Estimates, from a fitted model

# ML-estimated melting point [K]
MgSn2F10 is 987
Rb2HfI6 is 990
CaReO4 is 1443
ScGaS3 is 1414
Na3NdCl6 is 846
Tl2InAsS4 is 776
FeRhSi is 1482
La26Ru8In9 is 1069